Predictions of a model fitted to DFT for materials that may not exist (not simulated directly):

With ML-RPBE, we obtain for the (211) surface plane of Zr4CdPt in I422 an adsorption energy of CO by RPBE of -2.76 eV. Calculations on the (101) surface plane of DyPdSi in Pnma with ML-RPBE yield an adsorption energy of H by RPBE of -0.47 eV. Calculations on the (021) surface plane of V3Fe9Rh2W4 in C222 with ML-r²SCAN yield an adsorption energy of F by r2SCAN of -1.92 eV. Calculations on the (11-2) surface of Gd2GeO5 in P21/c with an ML model of the study of adsorption in HSE06+D4 (starting from r²SCAN+rVV10's structures) yield an adsorption energy of CO by HSE06+D4 of -0.53 eV. Calculations on the (100) surface plane of BaCu2O3 in P21 with an ML model of the study of adsorption in HSE06 (starting from r²SCAN's structures) yield an adsorption energy of OH by HSE06 of 0.59 eV. Calculations on the (011) surface of Sr2Mn3Sn5 in Ibam with an ML model of the study of adsorption in HSE06+D4 (starting from r²SCAN's structures) yield an adsorption energy of S by HSE06+D4 of -1.56 eV. With ML-RPBE, we obtain for the (105) surface plane of La17P3Pb9Au3 in I4/mmm an adsorption energy of H by RPBE of -0.75 eV. With ML-RPBE, we obtain for the (10-10) surface plane of molybdenum disilicide in P6222 an adsorption energy of H by RPBE of -0.23 eV. Calculations on the (100) surface of CrRu5 in Amm2 with ML-BEEF-vdW, on RPBE's structures yield an adsorption energy of H by BEEF-vdW of -0.58 eV. With ML-RPBE, we obtain for the (010) surface plane of MnNi in Pnma an adsorption energy of OH by RPBE of -0.64 eV. With an ML model of the study of adsorption in HSE06+D4 (starting from r²SCAN's structures), we obtain for the (100) surface of KTa2In2Si8N16 in Amm2 an adsorption energy of O by HSE06+D4 of 1.24 eV. With ML-r²SCAN, we obtain for the (110) surface plane of MgGaAl in F-43m an adsorption energy of OH by r2SCAN of -1.58 eV. With ML-r²SCAN, we obtain for the (0001) surface plane of CoNiGe in P-62m an adsorption energy of F by r2SCAN of -0.83 eV. Calculations on the (10-4) surface plane of La2NiHfO6 in P21/c with an ML model of the study of adsorption in HSE06+D4 (starting from r²SCAN's structures) yield an adsorption energy of F by HSE06+D4 of -0.16 eV. With ML-RPBE, we obtain for the (110) surface plane of Zr3InH2 in Ama2 an adsorption energy of N by RPBE of -2.20 eV. Calculations on the (010) surface of Co2In9 in P21/c with an ML model of the study of adsorption in HSE06 (starting from r²SCAN's structures) yield an adsorption energy of H2O by HSE06 of -0.31 eV. With an ML model of the study of adsorption in HSE06+D4 (starting from r²SCAN's structures), we obtain for the (001) surface of PbSiO3 in I4/m an adsorption energy of OH by HSE06+D4 of 1.89 eV. Calculations on the (10-14) surface plane of Mg2PtZn3 in R-3m with ML-r²SCAN yield an adsorption energy of H by r2SCAN of -0.27 eV. Calculations on the (11-23) surface plane of Hf3N in R-3c with ML-RPBE yield an adsorption energy of CO by RPBE of -3.14 eV. Calculations on the (01-18) surface plane of La2Pt6Rh in R-3m with ML-RPBE yield an adsorption energy of H by RPBE of -0.68 eV. With ML-RPBE, we obtain for the (001) surface of Ba2Ga7Si in P-4m2 an adsorption energy of H by RPBE of -0.12 eV. Calculations on the (112) surface of WNi5Be2 in P4/mmm with ML-RPBE yield an adsorption energy of OOH by RPBE of 2.73 eV. Calculations on the (130) surface plane of Sc3AlSi2 in Cmcm with ML-RPBE yield an adsorption energy of H by RPBE of -0.61 eV. Calculations on the (114) surface plane of U2PdC2 in I4/mmm with ML-RPBE yield an adsorption energy of CH3 by RPBE of 0.36 eV.